- amorphous Fe61Co34Zr5: ML-r²SCAN (remark: a learned potential made the glass) density 8.0 g/cm3
- melt-quenched amorphous Ge0.11Sb0.25Se0.35S0.29: ML-r2SCAN+rVV10 (remark: a learned potential made the glass) density 4.3 g/cm3
- melt-quenched amorphous BiSrOxNy (Bi:Sr = 88:12, O:N = 90:10): ML-r2SCAN+rVV10 (remark: a learned potential made the glass) density 7.7 g/cm3
- a-W0.68La0.32: ML-r²SCAN (remark: a learned potential made the glass) density 12.3 g/cm3